Machine-learning estimates for materials that may not exist (not first-principles results):

We ran ML-r²SCAN+rVV10 on Ho2Pt2SeS3N2 in Fmm2 and found that its density is 8.85 g/cm³.
We ran ML-r2SCAN on Mg11TaAs2Rh14 in C2/m and found that its Debye temperature is 404 K.
When La3AgGeSe7 in P63 is calculated with ML-r2SCAN, the r2SCAN gap without the coupling is 1.73 eV.
When La3ZrPd4 in P4/mmm is calculated with ML-r2SCAN, the longitudinal sound speed is 3.66 km/s.
When Mg8GeSb in P4/mmm is calculated with ML-r²SCAN+rVV10, the permittivity at 633 nm (ε2) is 30.0.
We ran ML-r2SCAN on Ca2ErPtRhF14 in P1 (300 K) and found that its lattice thermal diffusivity is 0.47 mm²/s.
When Zn2Si4Ni3Pt4 in Pnma is calculated with ML-r2SCAN, the interband ε2 (5 eV) is 8.9.
When BaAl2P2 in P21/m is calculated with ML-r²SCAN+rVV10, the estimated least direct gap is 0.68 eV.